Calculated results with some random noise added

We ran approximate HSE06 on a Cu atom at an interstitial site beside Mg on the Si site in alpha-quartz SiO2 (P3221) (remark: Mg_Si–Cu_i(0) can rearrange into a lower defect; Mg_Si–Cu_i can rearrange into a lower defect) and found that its depth of the 0/-1 level below the CBM is 3.27 eV.